* HfGe2 on Si(111): ML-r2SCAN energy per unit interface area 0.72 J/m²
* AlP (001) with a TiCu$_2$Al overlayer: ML-r2SCAN energy per unit interface area 1.01 J/m²
* Pt2Ge on AlGaN2(10-10): ML-r2SCAN energy per unit interface area 1.44 J/m²
* Mg5Ga2 on ZnO(10-10): ML-r2SCAN energy per unit interface area -2.95 J/m²
* RuO2 on Si(111), with segregated H: ML-r2SCAN energy per unit interface area -4.91 J/m²
* Si (110) with a Nb$_3$In overlayer: ML-r2SCAN energy per unit interface area 0.09 J/m²
* InAlAs$_2$ (001) with a ZrZn overlayer: ML-r2SCAN energy per unit interface area -0.10 J/m²
* ZrGe on AlGaN2(0001): ML-r2SCAN energy per unit interface area 1.04 J/m²
* CrB on InAlAs2(110): ML-r2SCAN energy per unit interface area 2.13 J/m²
* InGaP$_2$ (001) with a Nb$_2$Se overlayer: ML-r2SCAN energy per unit interface area 0.13 J/m²
* BePd on Ga2AsSb(001): ML-r2SCAN energy per unit interface area 0.68 J/m²
* ZnS (110) with a MgGa$_2$ overlayer: ML-r2SCAN energy per unit interface area 0.02 J/m²